Formula; Space group; Case; Method; Remark; Result
Fe71B5P24 metallic glass (at.%); -; -; ML-r²SCAN; a learned potential made the glass; mean coordination number 12
Ba4Au2BiSb; P4/mmm, No. 123; -; ML-r2SCAN+rVV10 shifted to the HSE06 gap; -; direct optical absorption onset E_onset at 10 μm⁻¹ 1.4 eV
La3CoAl2O9; P-3m1, No. 164; at a temperature of 300 K; ML-r2SCAN+U; -; median mean free path of heat-carrying phonons 19 nm
Sb(0001) on LaScO3(001) (orthorhombic perovskite structure); -; -; ML-r2SCAN+rVV10; -; film–substrate separation 2.7 angstrom
Tl6V3Ge3B2S15; R3; -; ML-r²SCAN; -; estimated rate of change of the minimum vertical gap with the natural logarithm of volume 0.9 eV
YAsW2N6; R3, No. 146; -; ML-HSE06; -; estimated Eg (with SOC) 1.7 eV
Nb2SeO7; Pmn21, No. 31; -; ML-r2SCAN+rVV10 and r2SCAN; -; largest longitudinal open-circuit electric field per unit uniaxial stress 88 mV m/N
Mg3Cu8Au; Ccc2, No. 37; -; ML-r²SCAN; -; imaginary part of the relative permittivity at 633 nm 9
Ca16TiCu7; P21/m, No. 11; -; ML-r2SCAN+rVV10; -; product of resistivity and mean free path 37 ×10⁻¹⁶ Ω m²
CaBe2Ge2-type SrPd2Sb2; -; -; ML-r²SCAN; -; free-carrier plasma energy without interband screening 4.2 eV
Ba3ZnPdO6; R-3c, No. 167; -; ML-r²SCAN; -; effective hole mass parallel to the ab plane 4 m_e
NbMnGaC; P-3m1, No. 164; -; ML-r²SCAN; -; d ln M/d ln V 1.0
C12H10B2As16; P-1; -; ML-r2SCAN+rVV10; -; pressure derivative of the band gap -171 meV/GPa
CaAu4Ga8; I4/mmm, No. 139; -; ML-r²SCAN; -; atomization energy per atom 3.2 eV/atom
LaHfInN3; P21/m; -; ML-r²SCAN; -; imaginary part of the interband dielectric function at 0.75 eV 6
ScFe2Al5; P4/mmm, No. 123; -; ML-r²SCAN; -; reflectivity at 550 nm 53 %